Ta9W (space group Cmmm) by ML-r2SCAN → estimated E_gap 0.00 eV
Fm-3m Al(111) on I41/amd ScPO4(110) by ML-r2SCAN+rVV10 with HSE06 band edges (remark: this method failed a lab check) → n-type barrier height 1.40 eV
SrAl2S4 (space group I-4) by ML-r2SCAN+rVV10, quasi-harmonic to first order → r²SCAN orientation-averaged coefficient of linear thermal expansion at 300 K 11.5 ×10⁻⁶ K⁻¹
MgMoO4 (space group C2/m), Cl(O) center by ML-HSE06 (remark: further charges may be stable) → (+1/0) CTL above the VBM 3.30 eV